ML estimates for materials that may not exist (not first-principles results):

With ML-r2SCAN, we obtain for CaGd6Ga4 (space group P-6m2) a plasma frequency of 1.60 eV. With ML-HSE06, we obtain for the point defect O$_{P}$ in K$_{2}$AsP$_{2}$ (space group Fddd) (remark: further charges may be stable) a transition level above valence band (0/-1) of 0.76 eV. With ML-r2SCAN+rVV10, we obtain for EuBr$_{2}$ (space group P4/n) an electron effective mass of 0.62 electron masses. With ML-r2SCAN, we obtain for a single Tm ↔ Nb site swap in TmNbO$_{4}$ (space group P2/c) (charge: 0) an energy to exchange two nearby atoms of 2.14 eV.